# ML estimates for materials that may not exist

ML-DFT (r2SCAN) run on SiO2/HfO2 (amorphous, oxide dipole layer with Al/Sn = 50/50) (remark: a learned potential made the glass; this method failed a lab check; the HfO2 is largely crystalline) finished: threshold voltage shift = 0.047 V
ML-hybrid DFT (HSE06) run on CdTaBr7 in P2_1/m finished: predicted energy band gap = 2.85 eV
ML-HSE06 on a learned potential's paths run on CaZn7Ni8O16 in R-3m, nickel vacancy (Va_Ni) diffusion, ion charge: 3, path: the easiest finished: migration barrier = 1.64 eV
ML-r²SCAN+rVV10 run on a-TiO2-HfO2-La2O3-SrO (molar ratio 67.4:23.2:5.3:4.2) (remark: a learned potential made the glass) finished: mass per unit volume = 5.52 g/cm³
ML-r²SCAN with HSE06's shift run on a-In47Te20Ge17Se16 (remark: a learned potential made the glass; this method failed a lab check) finished: predicted Tauc gap energy E_T = 0.33 eV
ML-DFT (r2SCAN) run on face-centered cubic rhodium, dilute solid solution of gallium finished: enthalpy of solution from the pure element = -1.23 eV
ML-r²SCAN+rVV10 with HSE06 band edges run on La (001) on a MgCO3 (10−14) (calcite structure) substrate finished: electron injection barrier = 1.49 eV
ML-r²SCAN+rVV10 run on FrScO2 in P4/nmm, (001) surface plane finished: E_vac − E_VBM = 3.11 eV